Learned estimates of DFT results for real and hypothetical materials (not simulated directly)

## intermetallic Pd₅Ti₃ (131) surface (#65)
ML-r2SCAN meta-GGA results
surface energy per unit area: 1.74 J/m²